hexagonal GaN(10$\bar{1}$0) on a WSe$_{2}$(0001) substrate by ML-r2SCAN+rVV10 with HSE06 band edges => valence offset (film less substrate) -1.18 eV